Output of a DFT surrogate for possibly hypothetical materials.

[ML-r2SCAN with HSE06 band edges] YBiO3 in P63cm, O vacancy, in the growth that favours it most (remark: further charges may be stable): defect formation energy with EF halfway between the VBM and CBM = 0.71 eV
[ML-r2SCAN with HSE06 band edges] monoclinic V2SeO8 in Cm, interstitial vanadium, in the growth limit that most favours this defect (remark: further charges may be stable): defect formation energy with EF halfway between the VBM and CBM = 0.60 eV
[ML-r2SCAN with HSE06 band edges] NbRuSb in F-43m, Sb vacancy, in the growth that favours it most (remark: further charges may be stable): defect formation energy with EF halfway between the VBM and CBM = 4.66 eV
[ML-r2SCAN with HSE06 band edges] K4Na14Ba9O18 in P4mm, Na on Ba's site, in the growth that favours it most (remark: further charges may be stable): defect formation energy with EF halfway between the VBM and CBM = -0.21 eV
[ML-r2SCAN with HSE06 band edges] orthorhombic CaSnTe6Pb4 in Pca21, antimony replacing tellurium (Sb_{Te}), in the growth limit that most favours this defect (remark: further charges may be stable): defect formation energy with EF halfway between the VBM and CBM = 0.36 eV
[an ML model of the study of a defect (r2SCAN, against HSE06's band edges, with one trapped carrier's self-interaction removed)] monoclinic MgSO4 in C2/m, hydrogen interstitial (H_{i}) (remark: further charges may be stable): E_f(defect) at EF = (EV + EC)/2 for the most favorable chemical potentials = 1.93 eV
[ML-r2SCAN with HSE06 band edges] orthorhombic ZnSiN2 in Pna21, carbon replacing nitrogen (C_{N}), in the growth limit that most favours this defect (remark: further charges may be stable): defect formation energy with EF halfway between the VBM and CBM = 2.09 eV
[an ML model of the study of a defect (r2SCAN+rVV10, against HSE06's band edges)] Nb2Te3SeI4 in P1, interstitial H (remark: further charges may be stable): E_f(defect) at EF = (EV + EC)/2 for the most favorable chemical potentials = 1.60 eV